# Neural-network predictions for possibly hypothetical materials

Calculations on Na2YbB2O6 [C2/m, no. 12] with ML-DFT-r2SCAN yield a vibrational free energy (50 K) of 83.3 meV/atom.
Calculations on the H_i defect in V3LaO9 [P21/m, no. 11] (in the growth that favours it most) with ML-r2SCAN with HSE06 band edges (remark: further charges may be stable) yield a formation energy with Fermi level at valence band top (charge 0) of 0.55 eV.
With ML-r2SCAN+rVV10 with HSE06 band edges, we obtain for BaHfN2(001)/Rb2O(111) a conduction offset (film less substrate) of 0.25 eV.
With ML-DFT-r2SCAN, we obtain for MnMg2Ge [Ama2, no. 40] a Young's modulus of 91 GPa.
Calculations on Au3Ru6ZrHf7 [P3m1, no. 156] with ML-DFT-r2SCAN yield an interband ε2 (0.5 eV) of 52.
Calculations on Ga3VLa [Pm-3m, no. 221] with ML-DFT-r2SCAN yield a colour CIELAB (L*) of 77.8.
With ML-DFT-r2SCAN, we obtain for In2Ti3ZrN2 [P3m1, no. 156] a resistivity times mean free path of 20.8 ×10⁻¹⁶ Ω m².
Calculations on CrPtO4 [I-4, no. 82] with ML-r2SCANh yield a volume of 13.7 Å³ per atom.